These calculated values have been blurred a little, so none is exact

approximate hybrid DFT (HSE06) predicts that silicon at the gallium position paired with carbon at the oxygen position in β-Ga2O3 in C2/m (remark: C_O–Si_Ga(+5) may not be converged) has a transition level below conduction band (+5/+1) of 2.04 eV.

approximate hybrid DFT (HSE06) gives magnesium at the silicon position paired with aluminum at the silicon position in 4H-SiC in P63mc a transition level below conduction band (0/-1) of 2.73 eV.